ML estimates.

Calculations on 1L MoS2 in contact with NiAl(110) with ML-r²SCAN+rVV10 yield an unrelaxed work of adhesion of 0.8 J m-2.
With ML-r²SCAN+rVV10, we obtain for 1L ZrNCl in contact with VSe2 an unrelaxed work of adhesion of 0.2 J m-2.
With ML-r²SCAN+rVV10, we obtain for 1L HfSe2 in contact with Ti3C2Cl2 an unrelaxed work of adhesion of 0.2 J m-2.
With ML-r²SCAN+rVV10, we obtain for 1L HfS2 in contact with Rh(100) an unrelaxed work of adhesion of 2.0 J m-2.
Calculations on 1L TiS3 in contact with Sc(0001) with ML-r²SCAN+rVV10 yield an unrelaxed work of adhesion of 6.6 J m-2.
Calculations on 1L GaS in contact with Td-WTe2 with ML-r²SCAN+rVV10 yield an unrelaxed work of adhesion of 0.2 J m-2.
With ML-r²SCAN+rVV10, we obtain for 1L GaSe in contact with VS2 an unrelaxed work of adhesion of 0.3 J m-2.
With ML-r²SCAN+rVV10, we obtain for 1L ZrS3 in contact with Pb(100) an unrelaxed work of adhesion of 0.4 J m-2.
Calculations on 1L α-In2Se3 (tetrahedral In down) in contact with TaSe2 with ML-r²SCAN+rVV10 yield an unrelaxed work of adhesion of 0.2 J m-2.
With ML-r²SCAN+rVV10, we obtain for 1L ZrS2 in contact with NbN(100) an unrelaxed work of adhesion of 1.7 J m-2.
With ML-r²SCAN+rVV10, we obtain for 1L WSSe (S side down) in contact with Au(111) an unrelaxed work of adhesion of 0.6 J m-2.
With ML-r²SCAN+rVV10, we obtain for 1L SnS2 in contact with CoSi2(110) an unrelaxed work of adhesion of 4.1 J m-2.